Learned estimates of DFT results for possibly hypothetical materials (not simulated directly)

With ML-HSE06 hybrid DFT, we obtain for AgF5(110) surface in C2/c (from the bulk band edges) an ionization energy of 10.56 eV. With ML-r2SCAN meta-GGA, we obtain for FeIn3O6(11-20) surface in R-3 (from the bulk band edges) an ionization energy of 5.89 eV. With ML-HSE06 hybrid DFT, we obtain for LaO2SeY(100) surface in Cmc21 (from the bulk band edges) an ionization energy of 4.86 eV. With ML-HSE06 hybrid DFT, we obtain for O8PbRb2V2(01-12) surface in R-3m (from the bulk band edges) an ionization energy of 8.01 eV. Calculations on Ba2H2O4SrZr(10-1) surface in P21/c (from the bulk band edges) with ML-HSE06 hybrid DFT yield an ionization energy of 5.07 eV. With ML-r2SCAN meta-GGA, we obtain for O6RuSe2(001) surface in P21/c (from the bulk band edges) an ionization energy of 6.09 eV. With ML-HSE06 hybrid DFT, we obtain for BaPo(011) surface in P1 (from the bulk band edges) an ionization energy of 4.53 eV. Calculations on CaP7(001) surface in P21/c (from the bulk band edges) with ML-HSE06 hybrid DFT yield an ionization energy of 5.04 eV.